Pnma CaTiO3(010) on Fm-3m SrO(100) by ML-r²SCAN+rVV10 (remark: this method failed a lab check) -> work of separation 1.9 J/m²
tetragonal Zn4Cu4Sc (space group I4/mmm) by ML-r²SCAN -> plasma frequency 5.7 eV
monoclinic Ru6PdFe12Ga2 (space group P21/c) by ML-r²SCAN -> formation energy -0.1 eV per atom
monoclinic CaCuO2 (space group C2/m), (110) slab, from the bulk band edges by ML-r²SCAN+U -> ionization potential 4.1 eV
orthorhombic Co2W (space group Immm), (013) slab by ML-r²SCAN -> work function 4.8 eV
monoclinic GaZnAgTe3 (space group Cc) by ML-r²SCAN+rVV10 -> mean electron effective mass 0.10 electron masses
crystalline ReHf on amorphous HfO2, with 4.5 O/nm² at the interface by ML-r²SCAN (remark: a learned potential made the glass; this method failed a lab check) -> effective work function 3.7 eV
Ta5As4 on Si(110) by ML-r²SCAN with HSE06 band edges (remark: this method failed a lab check) -> electron barrier 0.5 eV
orthorhombic EuRbPSe4 (space group Pnma) by ML-r²SCAN+rVV10 -> mean electron effective mass 0.8 electron masses
cubic VCoMnSi (space group F-43m), (110) slab by ML-r²SCAN -> surface energy 2.3 J/m²
ZrSiS–monolayer GaSe interface by ML-r²SCAN+rVV10 with HSE06 band edges (remark: this method failed a lab check) -> electron barrier 1.5 eV
tetragonal TeSr3Fe (space group I4mm) by ML-r²SCAN+rVV10 -> predicted band gap 0.0 eV